A fitted model's guesses for known or invented materials

We ran ML-rev-vdW-DF2 on orthorhombic SiSe in Cmc21 and found that its estimated band gap is 0.31 eV.

We ran ML-r2SCAN with HSE06 band edges on Si on P's site in LiBeP in P4/nmm (remark: further charges may be stable) and found that its transition level above valence band (0/-1) is 0.33 eV.

When amorphous C94B6 at 3.440 g/cm³ is calculated with ML-r2SCAN+rVV10 (remark: a learned potential made the glass), the Young's modulus is 723 GPa.

When a CaH2(100) [Pnma]/BaMg2Bi2(10-11) [P-3m1] heterostructure, coincidence cell 3 is calculated with ML-r2SCAN+rVV10 with HSE06 band edges, the valence offset (film less substrate) is -2.48 eV.